Predictions of a model fitted to DFT for real and hypothetical materials (not simulated directly)

Calculations on the β-(AlₓGa₁₋ₓ)₂O₃ (x = 0.75)–β-(InₓGa₁₋ₓ)₂O₃ (x = 0.125) heterointerface (substrate: β-Al₀.₅In₀.₂₅Ga₁.₂₅O₃(2̄01)) with an ML model of a dielectric-dependent hybrid+SOC (remark: this method failed a lab check) yield an electron barrier from the first layer into the second of -1.21 eV.
Calculations on a Hf₃Si₂ contact to 4H-SiC(0001̄) with ML-r²SCAN with HSE06 band edges (remark: this method failed a lab check) yield an electron barrier of 1.09 eV.